# A fitted model's guesses for real and hypothetical materials

[ML-r²SCAN+U] LaNiO3 in C2: electron density-of-states effective mass = 1.44 m_0
[ML-r2SCAN] V14Co3SiB7 in C2/m: reflectivity (650 nm) = 57.2 %
[ML-r2SCAN] Au6Pd2CoLa9 in P-31m: maximum local magnetic moment = 1.29 Bohr magnetons
[ML-r2SCAN] NaPbPO4 in Pna21: estimated direct-gap volume deformation potential a_V = -0.17 eV
[ML-r²SCAN+rVV10] TiGe2(111) [Fddd] covered by TiC(100) [Fm-3m]: work function of TiC minus that of TiGe2 = 0.13 eV
[ML-r²SCAN with spin–orbit coupling] Ge16H10 in P2_1/c: E_g (r2SCAN+SOC) = 0.93 eV
[ML-r²SCAN+rVV10] LaZn(111) [Pm-3m] covered by Ru(10-10) [P6_3/mmc]: work function of Ru minus that of LaZn = 1.38 eV
[ML-r2SCAN] Au5Pd7V6Ca2Sr in Cc: C_abs/V of a small sphere in water (400–700 nm) = 15.5 μm²/μm³